formula & space group & case & functional & remark & result \\
\hline
Cu (copper) & - & dilute Bi solute & ML-r2SCAN & - & solution energy E_sol (elemental solute reference) 1.9 eV \\
glassy Se-Te-As-Si (23 at.% Te, 20 at.% As and 12 at.% Si, balance Se) & - & - & ML-r2SCAN+D3 & a learned potential made the glass & formation energy per atom -0.1 eV per atom \\
monolayer BiOBr on ZrTe2 & - & - & ML-r2SCAN+rVV10 with HSE06 band edges & this method failed a lab check & ΦBn 0.1 eV \\
In₀.₆₂₅Ga₀.₃₇₅P/Al₀.₅Ga₀.₅As₀.₄₃₇₅Sb₀.₅₆₂₅ interface, (001) orientation, at the in-plane lattice constant of GaSb & - & - & ML-HSE06+SOC & this method failed a lab check & Ev(first layer) - Ev(second layer) -0.3 eV \\
La₄Mg₂IrPd₃Rh₂ & P1 & - & ML-r2SCAN & - & shear elastic modulus 25 GPa \\
gadolinium titanium vanadium oxide Gd₄Ti₄V₃O₆ & P4/mmm & - & ML-r2SCAN & - & direction-averaged coefficient of linear thermal expansion (CLTE) at room temperature 9 ppm/°C \\
glassy silicon hafnium lanthanum oxide (Hf/(Si+Hf+La) = 0.25, La/(Si+Hf+La) = 0.23) & - & - & ML-r2SCAN+rVV10 & a learned potential made the glass & E-modulus 83 GPa \\
sodium actinium sulfide Na₇AcS₆ & R3 & - & ML-HSE06 & - & estimated E_gap 3.0 eV \\
BeGa2Se4 & I-4 & - & ML-r2SCANh & - & low-frequency dielectric constant 9 \\
K2Ca2(TeO4)3 & P213 & - & ML-r2SCAN & - & hole eff. mass 24 m0 \\
bcc palladium & - & dilute Sn solute & ML-r2SCAN & - & solution energy E_sol (elemental solute reference) -2.0 eV \\
amorphous SiO2/HfO2 with an oxide layer of 50% Ca and 50% P & - & - & ML-r2SCAN & a learned potential made the glass; this method failed a lab check; the HfO2 is largely crystalline & gate threshold voltage shift -0.56 V \\
gallium aluminum sulfide GaAlS₃ & Pnma & (302) slab & ML-r2SCAN+rVV10 & - & specific surface energy 0.6 J/m^2 \\
La-Mg-Pd compound LaMgPd & P6̄2m & (112̄0) slab & ML-r2SCAN+rVV10 & - & vacuum work function 3.0 eV \\
Fm-3m Pd(110) on R-3m KTbS2(10-14), fit 2 & - & - & ML-r2SCAN+rVV10 with HSE06 band edges & this method failed a lab check; 4f levels left out & ΦBn 1.2 eV \\
R-3 NaBiO3(0001) on Fm-3m Th(100) & - & - & ML-r2SCAN+rVV10 & this method failed a lab check & work of interfacial separation 5.6 J/m^2 \\